Machine-learning estimates, not calculations

| crystal | functional | remark | W_sep [J m⁻²] |
|---|---|---|---|
| film of orthorhombic Pt2Ge3(100) on hexagonal gallium(II) sulfide (0001) | ML-estimated r2SCAN+rVV10 | this method failed a lab check: work of separation | 0.7 |
| film of face-centered cubic rhodium(110) on cubic antiperovskite potassium auride oxide (110) | ML-estimated r2SCAN+rVV10 | this method failed a lab check: work of separation | 1.47 |
| P63/mmc Ru(0001) on P21/m MoTe2(001) | ML-estimated r2SCAN+rVV10 | - | 1.84 |
| FeB-structured titanium monoboride (210)–rhenium(0001) interface | ML-estimated r2SCAN+rVV10 | this method has passed no lab check, and failed one on pairs that react | 5.64 |
| film of cubic FeNi3(111) on tetragonal titanium aluminide (101) | ML-estimated r2SCAN+rVV10 | - | 4.6 |
| film of hexagonal BaAg5(11-21) on orthorhombic hafnium disilicide (001) | ML-estimated r2SCAN+rVV10 | - | 1.8 |
| film of bct indium(110) on D03-ordered triiron aluminide (100) | ML-estimated r2SCAN+rVV10 | - | 2.43 |
| film of orthorhombic nickel germanide (001) on cubic zinc sulfide (110) | ML-estimated r2SCAN+rVV10 | this method failed a lab check: work of separation | 0.75 |
| film of Co2Si-type dinickel germanide (101) on rhombohedral LaCuO2(01-12) | ML-estimated r2SCAN+rVV10 | this method failed a lab check: work of separation | 1.2 |
| film of cubic Mg3NF3(100) on antiferroelectric lead zirconate (001) | ML-estimated r2SCAN+rVV10 | - | 2.56 |
| film of tetragonal iron platinum (001) on cementite-type Cr3C(011) | ML-estimated r2SCAN+rVV10 | - | 5.21 |
| Ama2 Sr2SnS4(010) on Fd-3m Ca2Ta2O7(110) | ML-estimated r2SCAN+rVV10 | - | 0.91 |